Estimated by a model fitted to DFT

compound; theory; interface separation energy [J/m^2]
Al6Ge5(10-11) [R-3c] on top of AlPO4(10-10) [P3121]; ML-estimated r2SCAN+rVV10; 1.1
InAs(111)A [F-43m] on top of Al4C3(0001) [R-3m]; ML-estimated r2SCAN+rVV10; 0.4
CdSnAs2(100) [I-42d] on top of AgLaOS(001) [P4/nmm]; ML-estimated r2SCAN+rVV10; 0.8
V3B4(112) [Immm] on top of Th(100) [Fm-3m]; ML-estimated r2SCAN+rVV10; 3.2